ML estimates for materials that may not exist (not simulated directly).

With ML-r2SCAN+rVV10 with HSE06 band edges, we obtain for a La substitutional on Zn in ordered Zn$_{0.5}$Cd$_{0.5}$S [P3m1, #156] (in the growth environment that most promotes this defect) (remark: further charges may be stable) a formation energy with Fermi level in mid gap of 0.80 eV.
Calculations on interstitial H in lanthanum selenite (La$_{2}$(SeO$_{3}$)$_{3}$) [Pnma, #62] (in the growth environment that most promotes this defect) with ML-r2SCAN with HSE06 band edges (remark: further charges may be stable) yield a formation energy with Fermi level in mid gap of 0.94 eV.
With ML-r2SCAN with HSE06 band edges, we obtain for an Al-on-Sc antisite in Sc$_{7}$AlAs$_{8}$ [F$\bar{4}$3m, #216] (in the growth environment that most promotes this defect) (remark: further charges may be stable) a formation energy with Fermi level in mid gap of 0.16 eV.
With an ML model of the study of a defect (r2SCAN+rVV10, against HSE06's band edges, with one trapped carrier's self-interaction removed), we obtain for C on O's site in Cu2ZnTeO6 [C2/c] (remark: further charges may be stable) a defect's formation energy in mid-gap, under the growth that favours it of 6.71 eV.
With an ML model of the study of a defect (r2SCAN, against HSE06's band edges), we obtain for interstitial Pt in LiZn$_{2}$AlSe$_{4}$ [Cmme, #67] (remark: further charges may be stable) a defect's formation energy in mid-gap, under the growth that favours it of 2.38 eV.
With an ML model of the study of a defect (r2SCAN, against HSE06's band edges, with one trapped carrier's self-interaction removed), we obtain for a Te substitutional on Zr in ZrSnO$_{4}$ [Cmmm, #65] (remark: further charges may be stable) a defect's formation energy in mid-gap, under the growth that favours it of 0.37 eV.
With ML-r2SCAN with HSE06 band edges, we obtain for a Sr interstitial in SrCdCo$_{2}$O$_{5}$ [P4/mbm, #127] (in the growth environment that most promotes this defect) (remark: further charges may be stable) a formation energy with Fermi level in mid gap of 4.32 eV.
Calculations on a Be substitutional on In in double perovskite Ba$_{2}$InSbO$_{6}$ (in the growth environment that most promotes this defect) with ML-r2SCAN with HSE06 band edges (remark: further charges may be stable) yield a formation energy with Fermi level in mid gap of 2.16 eV.
Calculations on a missing In atom in Y$_{2}$InSbO$_{7}$ [Imma, #74] with an ML model of the study of a defect (r2SCAN, against HSE06's band edges) (remark: further charges may be stable) yield a defect's formation energy in mid-gap, under the growth that favours it of 3.57 eV.
With ML-r2SCAN with HSE06 band edges, we obtain for a missing Mo atom in MoOs$_{2}$Br$_{12}$ [Pbcn, #60] (in the growth environment that most promotes this defect) (remark: further charges may be stable) a formation energy with Fermi level in mid gap of 2.28 eV.
Calculations on a W substitutional on Nb in Cu$_{3}$NbSe$_{2}$S$_{2}$ [Cmm2, #35] (in the growth environment that most promotes this defect) with ML-r2SCAN with HSE06 band edges (remark: further charges may be stable) yield a formation energy with Fermi level in mid gap of 0.47 eV.
With ML-r2SCAN with HSE06 band edges, we obtain for a Rh substitutional on Ge in Ag$_{2}$BeGeS$_{4}$ [I$\bar{4}$, #82] (in the growth environment that most promotes this defect) (remark: further charges may be stable) a formation energy with Fermi level in mid gap of 1.82 eV.
With ML-r2SCAN with HSE06 band edges, we obtain for a Ge substitutional on N in MgZrN$_{2}$ [I4$_{1}$/amd, #141] (in the growth environment that most promotes this defect) (remark: further charges may be stable) a formation energy with Fermi level in mid gap of 4.62 eV.
With ML-r2SCAN+rVV10 with HSE06 band edges, we obtain for K on Ba's site in Ba5Se4S [Immm] (in the growth that favours it most) (remark: further charges may be stable) a formation energy with Fermi level in mid gap of -0.09 eV.
With ML-r2SCAN with HSE06 band edges, we obtain for a Tb substitutional on W in Sc$_{2}$WO$_{6}$ [P4$_{2}$/mnm, #136] (in the growth environment that most promotes this defect) (remark: further charges may be stable) a formation energy with Fermi level in mid gap of 3.42 eV.
With ML-r2SCAN with HSE06 band edges, we obtain for a Ta substitutional on Ga in ordered GaAs$_{0.25}$P$_{0.75}$ [P$\bar{4}$3m, #215] (in the growth environment that most promotes this defect) (remark: further charges may be stable) a formation energy with Fermi level in mid gap of 3.08 eV.
Calculations on an Au substitutional on Ca in huntite CaMg$_{3}$(CO$_{3}$)$_{4}$ (in the growth environment that most promotes this defect) with ML-r2SCAN with HSE06 band edges (remark: further charges may be stable) yield a formation energy with Fermi level in mid gap of 0.91 eV.
Calculations on Al on Ti's site in Sr2TiO4 [I4/mmm] with an ML model of the study of a defect (r2SCAN, against HSE06's band edges, with one trapped carrier's self-interaction removed) (remark: further charges may be stable) yield a defect's formation energy in mid-gap, under the growth that favours it of -0.27 eV.
Calculations on Nd on Ca's site in Ca6NdY2Ta3O18 [P21] (in the growth that favours it most) with ML-r2SCAN with HSE06 band edges (remark: further charges may be stable) yield a formation energy with Fermi level in mid gap of -1.51 eV.
Calculations on a missing O atom in inverse spinel zinc orthostannate [P4$_{3}$22, #95] (in the growth environment that most promotes this defect) with ML-r2SCAN with HSE06 band edges (remark: further charges may be stable) yield a formation energy with Fermi level in mid gap of 0.09 eV.
With ML-r2SCAN with HSE06 band edges, we obtain for an Al substitutional on Sn in BeZnSn$_{2}$As$_{4}$ [I$\bar{4}$, #82] (in the growth environment that most promotes this defect) (remark: further charges may be stable) a formation energy with Fermi level in mid gap of -0.08 eV.
Calculations on interstitial H in rubidium tantalate (RbTaO$_{3}$) [Fd$\bar{3}$m, #227] with an ML model of the study of a defect (r2SCAN, against HSE06's band edges, with one trapped carrier's self-interaction removed) (remark: further charges may be stable) yield a defect's formation energy in mid-gap, under the growth that favours it of 0.31 eV.
Calculations on a Ba-on-S antisite in BaPa$_{2}$S$_{6}$ [P$\bar{3}$1m, #162] (in the growth environment that most promotes this defect) with ML-r2SCAN+rVV10 with HSE06 band edges (remark: further charges may be stable) yield a formation energy with Fermi level in mid gap of 2.06 eV.
With ML-r2SCAN+rVV10 with HSE06 band edges, we obtain for a Nd substitutional on Sr in antiperovskite Sr$_{3}$GeO [Pnma, #62] (in the growth environment that most promotes this defect) (remark: further charges may be stable) a formation energy with Fermi level in mid gap of 0.24 eV.